Estimates, from a fitted model

# ML-estimated fundamental band gap [eV]; ML-estimated Debye temperature [K]; ML-estimated total thermal conductivity [W/(m K)]; ML-estimated formation enthalpy [eV per atom]
RbNb3(SeO6)2 = 3.46 330 1.63 -2.15
La2.8Al0.2Ta2N5S2 = 1.68 370 2.48 -1.75
CoBr1.61Cl0.39 = 3.68 150 2.17 -0.81
Ti2SBr2 = 0.95 230 2.30 -1.46
Tl0.8In0.71Sn0.29Se2 = 1.69 150 0.429 -0.53
Be0.25Cu0.75O [P6_3mc, hexagonal] = 1.92 420 7.3 -1.34
MnS0.15Se0.85 = 2.70 230 2.20 -0.84
Ga1.36Cu0.5Se2.64 = 1.62 250 3.06 -0.67
NaInSiS4 = 3.34 230 1.50 -0.98
Rb2Cd0.4Sr0.6Cr2O8 = 2.49 280 1.33 -2.10
indium selenide bromide (InSeBr) = 2.49 150 1.58 -0.82
Tl3S4F = 1.82 150 0.53 -0.53
Mg0.62Ni0.38O = 4.01 760 13.9 -2.39
Be0.9Ni0.1F2 = 6.76 500 5.5 -3.37
Tm0.06Ho0.94N = 1.78 470 6.2 -1.95
Fe2TeS = 0.69 230 3.35 -0.34
ZnOP0.036As0.004 = 3.33 420 13.4 -1.81
CuO6OsSr1.88Mn0.12 = 0.53 330 2.11 -2.01
NaH3(SeS3)2 = 2.59 200 1.11 -0.20
Pd2SbS1.77Se0.23I3 = 1.30 140 0.90 -0.33
Pb9As4Se15 = 0.70 160 0.58 -0.35
ZnHg2Te3 = 0.35 160 1.01 -0.29
Li2MnAl2Te6 = 1.64 180 1.67 -0.72
Tl6Se0.95Te0.05I4 = 1.85 96 0.285 -0.56
In0.9Al0.1GaCu2Te4 = 1.19 210 3.18 -0.35
Ta6PAs3O25 = 4.30 410 3.53 -2.52
In5GaS9 = 2.33 250 1.50 -0.79
MgMnTl2S4 = 1.59 180 0.91 -0.81
KSrAsSe4 = 1.97 170 0.94 -1.04
CaP0.08V1.92O4 = 1.30 590 5.6 -2.85
GaCuTeS = 1.81 270 3.33 -0.53
AgOSeTb = 2.12 250 1.63 -2.11